Estimates, from a fitted model

# ML-estimated lattice constant c [Å]; ML-estimated highest phonon frequency [meV]; ML-estimated thermal conductivity λ [W/m·K]; ML-estimated enthalpy of formation ΔH_f [eV/atom]; ML-estimated melting point [K]
SrY₂ZnO₅ (#140) | 10.61 83.8 2.34 -3.3 2046
Sc₂AlP₂Rh₅ (#127) | 3.443 53.4 13.0 -1.2 1968
Sm₄C₂N₄F₅ (#114) | 7.13 198 2.45 -2.5 1441
Y₃TlGeS₇ (#173) | 6.92 52.6 0.92 -1.7 1429
Sr3GaPO3 (P63/mmc) | 13.85 79.5 2.47 -2.5 1958
Co₃.₇₇Fe₀.₂₃Nb₂O₉ (#165) | 14.55 97.3 2.55 -2.1 1672
AlTl₄Te₃ (#140) | 9.77 32.1 0.446 -0.36 881
GeH₆SO₈ (#141) | 11.26 412 1.51 -1.3 539
GdCoMg (#189) | 5.05 32.9 9.5 -0.17 1043
CdHg(OCN)4 (I-4) | 8.62 267 1.60 -0.38 594